ML estimates for possibly hypothetical materials (not calculations):

When N on B's site in GaB3N4 (space group Pmn21) is calculated with ML-r²SCAN with HSE06 band edges (remark: further charges may be stable), the E(-/0) - E_VBM is 3.27 eV.
We ran ML-r²SCAN+rVV10 on the CsYTe2 (10-14) surface (space group R-3m, no. 166) and found that its ionization potential is 4.43 eV.
When a film of CoTl on a-Al2O3 is calculated with ML-r²SCAN (remark: a learned potential made the glass; this method failed a lab check), the gate electrode EWF is 3.91 eV.
When O migration by the vacancy mechanism in TiO2 (space group Pca21) (charge: -2, path: the easiest) is calculated with ML-r²SCAN on a learned potential's paths, the migration energy barrier is 0.88 eV.
We ran ML-r²SCAN on Ba2SrSi3Ni3 (space group P312) and found that its estimated band gap E_g is 0.00 eV.
When Pb2GaNbO6 (space group R3, no. 146) is calculated with ML-r²SCAN, the total (electronic + ionic) dielectric constant is 64.4.
We ran ML-r²SCAN on the Hg3AuCd (010) surface (space group P2_1/m, no. 11) and found that its meta-GGA (r2SCAN) adsorption energy for *O is 1.77 eV.
We ran ML-r²SCAN on a neutral Ni vacancy defect in NiCo12S3 (space group P4/mmm, no. 123) (Ni-rich growth conditions) and found that its formation energy is 0.77 eV.
When I41/amd Sn(101) on Fm-3m YN(100) is calculated with ML-r²SCAN+rVV10 with HSE06 band edges (remark: this method failed a lab check), the Schottky barrier height for electrons is -0.24 eV.
We ran ML-r²SCAN on the Ta7N9 (10-12) surface (space group P321, no. 150) and found that its WF is 3.91 eV.
We ran ML-r²SCAN with HSE06's shift on a-Si33Ge67 (remark: a learned potential made the glass; this method failed a lab check) and found that its estimated Tauc-plot optical bandgap is 0.82 eV.
We ran ML-r²SCAN+rVV10 with HSE06 band edges on cubic magnesium selenide (100) on a cubic lanthanum aluminate (100) substrate and found that its valence band discontinuity ΔE_v (positive if higher in MgSe) is 2.65 eV.
We ran ML-r²SCAN with HSE06's shift on a-Sb23Te36Se26S15 (remark: a learned potential made the glass; this method failed a lab check) and found that its estimated Tauc-plot optical bandgap is 0.80 eV.
When monolayer phosphorene on Cd(0001) is calculated with ML-r²SCAN+rVV10 with HSE06 band edges (remark: this method failed a lab check), the Schottky barrier height for electrons is 0.28 eV.
We ran ML-HSE06 with spin–orbit coupling on the In0.125Al0.875P0.25Sb0.75/Ga0.4375In0.5625As heterojunction grown on GaAs(001) (remark: this method failed a lab check) and found that its conduction band discontinuity ΔE_c (positive if higher in In0.5625Ga0.4375As) is -0.36 eV.
When Mg on the Al site in ordered Ga0.875Al0.125Sb (space group F-43m, no. 216) is calculated with ML-HSE (remark: further charges may be stable), the E(-/0) - E_VBM is 0.01 eV.
We ran ML-r²SCAN on a (110)-oriented surface of strontium molybdate(VI) (SrMoO4) (space group I4_1/amd, no. 141) (from the bulk band edges) and found that its ionization potential is 8.04 eV.
When ordered Ca3P1.5As0.5 (space group P2_1/c, no. 14) is calculated with ML-r²SCAN+rVV10, the formation energy from the elements is -1.29 eV atom⁻¹.
When a-Zr77N23 is calculated with ML-r²SCAN (remark: a learned potential made the glass), the formation energy E_f is -0.71 eV atom⁻¹.
When Pnma PtSi(011) on Fm-3m LiCl(100) is calculated with ML-r²SCAN+rVV10 (remark: this method failed a lab check), the ideal work of separation is 0.28 J m-2.
When the magnesium titanate (10−14) (ilmenite structure)/platinum (001) interface is calculated with ML-r²SCAN+rVV10 (remark: this method failed a lab check), the ideal work of separation is 1.13 J m-2.
When Bi on the As site in BaGe2As2 (space group P4_2mc, no. 105) is calculated with ML-r²SCAN+rVV10 with HSE06 band edges (remark: further charges may be stable), the E(0/+) - E_VBM is 0.01 eV.
We ran ML-r²SCAN with hybrid band edges on amorphous Hf0.6Nb0.4O2.2 on InGaAs2 (remark: a learned potential made the glass; this method failed a lab check) and found that its conduction band offset (Hf0.6Nb0.4O2.2 relative to InGaAs2) is 1.97 eV.
When CeIrPt2B (space group P2_12_12, no. 18) is calculated with ML-HSE, the estimated band gap E_g is 0.00 eV.
When the Zr3O (001) surface (space group P4_2/n, no. 86) is calculated with ML-r²SCAN+rVV10, the specific surface energy is 2.07 J m-2.
We ran ML-r²SCAN on the CdIn3Sb3O10 (100) surface (space group Fd-3m, no. 227) and found that its ionization potential is 5.32 eV.
We ran ML-r²SCAN with HSE06 band edges on Y on the Li site in alpha-spodumene (LiAlSi2O6) (defect formation energy minimized over growth conditions) (remark: further charges may be stable) and found that its E_form (E_F at midgap) is 0.79 eV.
When Tl2MoSe4 (space group Pnma) is calculated with ML-r²SCAN, the total (electronic + ionic) dielectric constant is 20.1.
When a dilute Ge solute in Ni (space group Fm-3m) is calculated with ML-r²SCAN, the solution energy E_sol (elemental solute reference) is -0.78 eV.
When Zn(0001) on In2O3(0001) (corundum structure) is calculated with ML-r²SCAN+rVV10 (remark: this method failed a lab check), the ideal work of separation is 1.13 J m-2.
We ran ML-HSE on Zr5Ag6Ge2Sb2P6 (space group P3m1, no. 156) and found that its estimated band gap E_g is 0.00 eV.
We ran ML-r²SCAN on the (221) surface of Mn3FeRh4PdHg3 (space group Cmmm) and found that its specific surface energy is 1.29 J m-2.